{"compound": "CsSc₅S₈", "space_group": "C2/m", "method": "ML-HSEsol", "static dielectric constant": 16.8}
{"compound": "GeS (germanium monosulfide)", "space_group": "Cmc2₁", "method": "ML-r2SCAN+rVV10", "isotropic average of the lattice thermal conductivity tensor at 300 K without isotopic disorder (phonon Boltzmann equation, r2SCAN meta-GGA) [W m⁻¹ K⁻¹]": 7.3}
{"compound": "LuCo₃CuB", "space_group": "P4/nmm", "method": "ML-r2SCAN", "plasma energy [eV]": 2.88}
{"compound": "Li₂CdGeS₄", "space_group": "Pc", "method": "ML-r2SCAN+rVV10", "shear modulus μ [GPa]": 17.4}
{"compound": "Ce(111) on a rock salt-type CaO(001) substrate", "method": "ML-r2SCAN+rVV10 with HSE06 band edges", "n-type Schottky barrier [eV]": 1.25}
{"compound": "Si₄OF₁₁", "space_group": "P1", "method": "ML-r2SCAN+U and HSE06", "static dielectric constant": 3.96}
{"compound": "TiAl/6H-SiC(000-1) interface", "method": "ML-r2SCAN", "interface energy [J/m²]": 0.66}
{"compound": "TlBF₄ (thallium tetrafluoroborate)", "space_group": "Pnma", "system": "(100) slab, from the bulk band edges", "method": "ML-r2SCAN", "ionization potential (IP) [eV]": 8.13}